Neural-network predictions for known or invented materials (not calculations)

Within ML-r2SCAN + spin-orbit coupling, ScRhF6 (space group Fm-3m) is found to have a spin-splitting energy ΔE (CB) of 0.0 meV.